Estimated by a model fitted to DFT

{"compound": "CoAl(100) [Pm-3m] grown on MgAl2C2(0001) [P-3m1]", "method": "ML-r2SCAN+rVV10", "remark": "this method failed a lab check: work of separation", "work of separation [J/m²]": 4.28}
{"compound": "caesium chloride-structured RuSi(110)–Ni(111) interface", "method": "ML-r2SCAN+rVV10", "remark": "this method has passed no lab check, and failed one on pairs that react", "work of separation [J/m²]": 3.99}
{"compound": "CaTiO3(100) [Pnma] grown on Nb2O5(001) [C2/c]", "method": "ML-r2SCAN+rVV10", "work of separation [J/m²]": 0.76}
{"compound": "Pm-3m Ti3AlC(110) on P21/m Nb2Se3(10-1)", "method": "ML-r2SCAN+rVV10", "work of separation [J/m²]": 2.85}
{"compound": "Mg(0001) [P6_3/mmc] grown on SrTe(100) [Fm-3m]", "method": "ML-r2SCAN+rVV10", "remark": "this method failed a lab check: work of separation", "work of separation [J/m²]": 0.4}
{"compound": "Ta2Se3(10-1) [P2_1/m] grown on PdSb2(100) [Pa-3]", "method": "ML-r2SCAN+rVV10", "work of separation [J/m²]": 0.53}
{"compound": "ThRh3(100) [Pm-3m] grown on TaSi2(0001) [P6_422]", "method": "ML-r2SCAN+rVV10", "work of separation [J/m²]": 5.52}
{"compound": "NdSe(100) [Fm-3m] grown on Ba2ZnAs2(010) [Ibam]", "method": "ML-r2SCAN+rVV10", "remark": "this method failed a lab check: work of separation", "work of separation [J/m²]": 0.59}